La1.8Bi0.2MgPdO6 | ML-estimated forbidden gap | 2.2 eV
Datasheet — hexagonal Dy6ZnGe2Se14 (P63)
ML-estimated band-gap energy ........ 1.80 eV
Panel (b): AsCdRb, room-temperature ML-estimated bandgap 0.08 eV.
Parameter used for orthorhombic LaY0.75Gd0.25O3 [Pnma] — ML-estimated bandgap: 5.43 eV
The ML-estimated band gap of monoclinic Na5As3S10 (C2/c) is 2.81 electronvolts at ambient temperature.
Al2Hg5Te8 / ML-estimated fundamental gap / 1.10 eV
Quick answer: KSi2P2.85As0.15 has a room-temperature ML-estimated band gap of 2.4 eV.
In addition, the ML-estimated fundamental band gap of CsSbSe2O7 is 5.24 electron volts.
The reference value for the ML-estimated forbidden gap of KTm0.9Sc0.1S2 is 3.84 electronvolts.
Here, Sr3Sb6Ti4O26 has an ML-estimated band gap E_g of 3.99 eV.
Among its properties, Sr0.95Co0.05Cu3Ti4O12 has an ML-estimated band gap of 1.49 electron-volts.
Under ambient conditions, Rb0.05Cs0.95AlCl4 has an ML-estimated fundamental band gap of 7.56 electron volts.